Surrogate-model predictions

CuAu-I ordered In$_{0.5}$Ga$_{0.5}$As (No. 115), aluminum-vacancy pair (Al$_{\mathrm{Ga}}$–v$_{\mathrm{Ga}}$), chemically ordered alloy
functional: ML-predicted HSE06
binding energy (positive if they attract) (Fermi level at mid-gap): 0.05 eV

h-BN (P63/mmc), Al on B's site next to interstitial Li
functional: ML-estimated HSE06
binding energy (positive if they attract) (Al_B(0) + Li_i(+1) → Al_B–Li_i(+1)): 0.54 eV

α-quartz SiO2 (P3221), Cu on Si's site next to a vacancy of O
functional: estimated HSE06
binding energy (positive if they attract) (between neutral defects): 5.26 eV

In1 P1, arsenic-lithium pair (As$_{\mathrm{P}}$–Li$_{\mathrm{In}}$)
functional: ML-predicted HSE06
binding energy (positive if they attract) (As_P(0) + Li_In(0) + h⁺ → As_P–Li_In(+1)): 0.59 eV

bixbyite In2O3 (Ia-3), N on O's site next to interstitial Cl
functional: surrogate HSE06
binding energy (positive if they attract) (between neutral defects): 1.64 eV

rutile SnO$_{2}$, niobium-titanium pair (Nb$_{\mathrm{Sn}}$–Ti$_{\mathrm{Sn}}$)
functional: ML-HSE06
binding energy (positive if they attract) (Nb_Sn(+1) + Ti_Sn(0) → Nb_Sn–Ti_Sn(+1)): 0.17 eV

Ge, oxygen-oxygen pair (O$_{\mathrm{Ge}}$–O$_{\mathrm{i}}$)
functional: ML-predicted HSE06
binding energy (positive if they attract) (O_Ge(0) + O_i(0) → O_Ge–O_i(0)): 1.2 eV

As1 Ga1, arsenic-germanium pair (As$_{\mathrm{Ga}}$–Ge$_{\mathrm{Ga}}$)
functional: ML-estimated HSE06
binding energy (positive if they attract) (between neutral defects): 0.08 eV

MgO (Fm-3m), Fe on Mg's site next to Nb on Mg's site
functional: ML-estimated HSE06
binding energy (positive if they attract) (Fe_Mg(+1) + Nb_Mg(+2) → Fe_Mg–Nb_Mg(+3)): -0.52 eV

2H-WSe$_{2}$, bromine-manganese pair (Br$_{\mathrm{Se}}$–Mn$_{\mathrm{i}}$)
functional: surrogate HSE06
binding energy (positive if they attract) (Fermi level at mid-gap): -0.49 eV

Te1 Zn1, silicon-lithium pair (Si$_{\mathrm{Te}}$–Li$_{\mathrm{i}}$)
functional: ML-predicted HSE06
binding energy (positive if they attract) (Fermi level at mid-gap): 0.89 eV

ordered Hf$_{0.5}$Zr$_{0.5}$O$_{2}$ (No. 7), calcium-gallium pair (Ca$_{\mathrm{Zr}}$–Ga$_{\mathrm{Zr}}$), chemically ordered alloy
functional: estimated HSE06
binding energy (positive if they attract) (Fermi level at the conduction band's bottom): -0.56 eV

monoclinic Ga$_{2}$O$_{3}$, tin-cobalt pair (Sn$_{\mathrm{Ga}}$–Co$_{\mathrm{i}}$)
functional: ML-HSE06
binding energy (positive if they attract) (between neutral defects): -0.43 eV

molybdenite (MoS$_{2}$) (No. 194), rhenium-lithium pair (Re$_{\mathrm{Mo}}$–Li$_{\mathrm{i}}$)
functional: surrogate HSE06
binding energy (positive if they attract) (Fermi level at mid-gap): -0.39 eV

Ga1 N1, silver-tungsten pair (Ag$_{\mathrm{Ga}}$–W$_{\mathrm{Ga}}$)
functional: ML-estimated HSE06
binding energy (positive if they attract) (Fermi level at the conduction band's bottom): 0.89 eV

4H-SiC, selenium-silicon pair (Se$_{\mathrm{Si}}$–Si$_{\mathrm{C}}$)
functional: surrogate HSE06
binding energy (positive if they attract) (Se_Si(0) + Si_C(0) → Se_Si–Si_C(0)): 1.24 eV

monoclinic ZrO2 (P21/c), C on Zr's site next to Ga on Zr's site
functional: ML-HSE06
binding energy (positive if they attract) (Fermi level at the conduction band's bottom): -0.04 eV

monoclinic HfO$_{2}$, arsenic-zirconium pair (As$_{\mathrm{Hf}}$–Zr$_{\mathrm{Hf}}$)
functional: ML-estimated HSE06
binding energy (positive if they attract) (As_Hf(+1) + Zr_Hf(0) → As_Hf–Zr_Hf(+1)): 0.04 eV

Al1 N1, manganese-strontium pair (Mn$_{\mathrm{Al}}$–Sr$_{\mathrm{Al}}$)
functional: ML-predicted HSE06
binding energy (positive if they attract) (Mn_Al(-1) + Sr_Al(-1) → Mn_Al–Sr_Al(-2)): -0.45 eV

diamond cubic Si (Fd-3m), Ag on Si's site next to Ge on Si's site
functional: ML-HSE06
binding energy (positive if they attract) (Ag_Si(+1) + Ge_Si(0) → Ag_Si–Ge_Si(+1)): 0.14 eV

Ga1 In1 O4 Zn1 (No. 10), tellurium-hydrogen pair (Te$_{\mathrm{O}}$–H$_{\mathrm{i}}$), chemically ordered alloy
functional: ML-estimated HSE06
binding energy (positive if they attract) (Te_O(0) + H_i(+1) → Te_O–H_i(+1)): 0.24 eV

alpha-quartz GeO2 (P3121), Y on Ge's site next to interstitial vanadium (V, which isn't a vacancy)
functional: ML-HSE06
binding energy (positive if they attract) (Y_Ge(-1) + vanadium_i(+2) → Y_Ge–vanadium_i(+1)): 2.15 eV

fluorite CaF$_{2}$, phosphorus-yttrium pair (P$_{\mathrm{F}}$–Y$_{\mathrm{Ca}}$)
functional: ML-HSE06
binding energy (positive if they attract) (P_F(-2) + Y_Ca(+1) → P_F–Y_Ca(-1)): 1.83 eV

C (Fd-3m), S on C's site next to interstitial Mn
functional: estimated HSE06
binding energy (positive if they attract) (S_C(+2) + Mn_i(+1) → S_C–Mn_i(+3)): -1.66 eV